ML-DFT-r2SCAN predicts that amorphous Al55P45 oxide (remark: a learned potential made the glass) has a static relative permittivity εr of 5.31.
ML-r2SCAN+rVV10 gives Ba9Sn3As8P (No. 14) a bulk modulus B0 of 37.4 GPa.
ML-r2SCAN+rVV10 gives Au3SeF (No. 194) an ωp of 1.57 eV.
ML-DFT-HSE06 gives amorphous As42Si24Se24Te10 (remark: a learned potential made the glass) an estimated band gap (tail states excluded) of 1.96 eV.
ML-DFT-r2SCAN predicts that amorphous Al30.6Si10.2O45N14.2 (remark: a learned potential made the glass) has an energy of formation of -2.56 eV per atom.
ML-r2SCAN+rVV10 predicts that Ba8ZnGe3 (No. 62) has a bulk modulus B0 of 19.8 GPa.
ML-r2SCAN with HSE06 band edges gives Mg_As in MgHg2As4O9 (No. 60) (remark: further charges may be stable) a (1+/0) CTL above the VBM of 0.57 eV.
ML-r2SCAN and HSE06 gives Y2Te4O11 (No. 25) a total (electronic + ionic) dielectric constant of 19.2.
ML-DFT-r2SCAN predicts that amorphous Ta40Ga34Se26 (remark: a learned potential made the glass) has a static relative permittivity εr of 18.0.
ML-DFT-r2SCAN gives V_C (q = 0) in Ti5MnC6 (No. 164) (C-rich) a defect formation energy of 0.08 eV.
ML-r2SCAN with hybrid band edges predicts that a-Sc0.6Mo0.4O1.7 deposited on GaN (remark: a learned potential made the glass; this method failed a lab check) has an electron tunneling barrier of 0.94 eV.
ML-r2SCAN on a learned potential's paths gives iridium vacancy diffusion in WIr3 (No. 221) (path: the easiest) an activation energy for migration of 2.86 eV.
ML-r2SCAN+rVV10 predicts that the 1L α-In2Se3 (tetrahedral In down)/1T-TaS2 interface has an unrelaxed interfacial cleavage energy of 0.25 J/m^2.
ML-r2SCAN+rVV10 predicts that NaGaSb4 (No. 62) has a formation energy of -0.20 eV per atom.
ML-DFT-HSE06 predicts that Zn2In2O5 (No. 8) has an electronic part of the relative permittivity (εel) of 3.95.
ML-r2SCAN+rVV10 predicts that C10H8N6 (No. 4) has a bulk modulus B0 of 13.7 GPa.